* amorphous MgO–Y₂O₃–SiO₂ (56.3 mol% MgO, 14.9 mol% Y₂O₃, 28.7 mol% SiO₂): ML-r²SCAN (remark: a learned potential made the glass) estimated gap with tail states 4.17 eV